Crystal; Space group; Theory; Result
Ba2Bi2O2S3; C2/m, No. 12; ML-r2SCAN+rVV10; vibrational free energy (50 K) 33.0 meV/atom
Th3Zr3CoAl2; P-62m; ML-r2SCAN; magnetisation 0.028 T
SrV2O6; P-31m; ML-r2SCAN shifted to the HSE06 gap; efficiency of an ideal solar cell 0.5 μm thick by direct absorption 3.0 %
Y2CoAlO6; R3; ML-r2SCAN+U shifted to the HSE06 gap; birefringence at long wavelengths 0.034